Rough figures, taken from calculations and perturbed at random

| Crystal | Space group | System | Theory | Remark | Result |
|---|---|---|---|---|---|
| MgO | Fm-3m | N on O's site next to interstitial H | approximate hybrid DFT (HSE06) | - | binding energy (positive if they attract) (N_O(-1) + H_i(+1) → N_O–H_i(0)) 2.62 eV |
| hafnon (HfSiO₄) | - | vacancy-fluorine pair (V_{O}–F_{O}) | approximate hybrid DFT (HSE06) | the host may rearrange around F_O(-1) | binding energy (positive if they attract) (F_O(-1) + v_O(-2) → F_O–v_O(-3)) -0.26 eV |
| Cu2O | Pn-3m | Cl on O's site next to interstitial H | approximate hybrid DFT (HSE06) | - | binding energy (positive if they attract) (Cl_O(+1) + H_i(0) → Cl_O–H_i(+1)) 0.56 eV |
| InGaZnO₄ | P2/m, monoclinic | vacancy-zinc pair (V_{O}–Zn_{Ga}), an ordered alloy | approximate hybrid DFT (HSE06) | - | binding energy (positive if they attract) (Fermi level at the valence band's top) 0.34 eV |
| α-quartz GeO₂ | P3₁21, trigonal | hydrogen-nitrogen pair (Hᵢ–N_{O}) | approximate hybrid DFT (HSE06) | - | binding energy (positive if they attract) (N_O(0) + H_i(+1) → N_O–H_i(+1)) 0.35 eV |
| monoclinic HfO₂ | P2₁/c, monoclinic | sulfur-sulfur pair (S_{O}–S_{O}) | approximate hybrid DFT (HSE06) | the host may rearrange around S_O–S_O(+8); S_O–S_O(+8) may not be converged; a level of S_O–S_O may be missing | binding energy (positive if they attract) (S_O(+4) + S_O(+4) → S_O–S_O(+8)) -1.27 eV |
| diamond (C) | - | germanium-beryllium pair (Ge_{C}–Be_{C}) | approximate hybrid DFT (HSE06) | - | binding energy (positive if they attract) (between neutral defects) 3.49 eV |
| InP | - | oxygen-beryllium pair (O_{P}–Be_{In}) | approximate hybrid DFT (HSE06) | - | binding energy (positive if they attract) (Fermi level at the conduction band's bottom) 0.87 eV |
| alpha-Al₂O₃ | R3̄c, rhombohedral | nitrogen-carbon pair (N_{O}–C_{O}) | approximate hybrid DFT (HSE06) | - | binding energy (positive if they attract) (between neutral defects) 2.35 eV |
| HfZrO4 | Pc | C on O's site next to F on O's site, an ordered alloy | approximate hybrid DFT (HSE06) | - | binding energy (positive if they attract) (C_O(0) + F_O(+1) → C_O–F_O(+1)) -0.2 eV |
| zircon-type ZrSiO₄ | - | phosphorus-phosphorus pair (P_{Si}–P_{Si}) | approximate hybrid DFT (HSE06) | - | binding energy (positive if they attract) (P_Si(-1) + P_Si(+1) → P_Si–P_Si(0)) -0.17 eV |
| GaAs | - | oxygen-beryllium pair (O_{As}–Be_{Ga}) | approximate hybrid DFT (HSE06) | the host may rearrange around Be_Ga–O_As(-2); the host may rearrange around O_As(-1) | binding energy (positive if they attract) (Be_Ga(-1) + O_As(-1) → Be_Ga–O_As(-2)) 0.11 eV |
| Si | - | selenium-platinum pair (Se_{Si}–Pt_{Si}) | approximate hybrid DFT (HSE06) | - | binding energy (positive if they attract) (Fermi level at the conduction band's bottom) 0.96 eV |
| CuAu-I ordered InGaAs₂ | P4̄m2, tetragonal | vacancy-sulfur pair (V_{As}–S_{As}), an ordered alloy | approximate hybrid DFT (HSE06) | - | binding energy (positive if they attract) (Fermi level at mid-gap) -0.26 eV |
| tetragonal SrTiO3 | I4/mcm | vacancy of O next to a vacancy of Sr | approximate hybrid DFT (HSE06) | sensitive to the host's soft mode; the perfect host can distort, which the reference lacks; the host may rearrange around v_O–v_Sr(+2); the host may rearrange around v_Sr(0) | binding energy (positive if they attract) (v_O(+2) + v_Sr(0) → v_O–v_Sr(+2)) 0.05 eV |
| low quartz (SiO₂) | - | nitrogen-germanium pair (N_{O}–Ge_{Si}) | approximate hybrid DFT (HSE06) | - | binding energy (positive if they attract) (Ge_Si(0) + N_O(0) → Ge_Si–N_O(0)) 0.16 eV |